orthorhombic In2SiSn4Y2 (No. 65) | ML-r²SCAN | R(450 nm) 66.8 %
Ca9La6Sc5Zn10 (R-3m) | ML-r²SCAN | R(450 nm) 54.7 %
monoclinic Ni4YZn6Zr3 (No. 12) | ML-r²SCAN | R(450 nm) 53.5 %
monoclinic Fe8La7P16Rh8Sr (No. 6) | ML-r²SCAN | R(450 nm) 44.5 %
orthorhombic Nb3PbRaRu3 (No. 31) | ML-r²SCAN | R(450 nm) 54.7 %
HfZrMg (I4mm) | ML-r²SCAN | R(450 nm) 57.4 %
tetragonal Ag15Al4In (No. 123) | ML-r²SCAN | R(450 nm) 66.1 %
MnZrAs (P1) | ML-r²SCAN | R(450 nm) 46.4 %